formula	symmetry	case	functional	remark	result
IrPO4	P213	(210) surface	ML-r2SCAN	-	surface energy per unit area 1.34 J/m2
Mg2HfTiO6	R3	point defect Li_i	ML-HSE06	further charges may be stable	transition level ε(+/0) measured from the VBM 4.31 eV
Ca12VRu9W2	Cmmm	-	ML-r2SCAN	-	modulus of rigidity (G) 23.3 GPa
Si-La-Ti-O glass (cation ratio Si:La:Ti = 59:29:12)	-	-	ML-HSE06	a learned potential made the glass	predicted E_gap (incl. tail states) 4.92 eV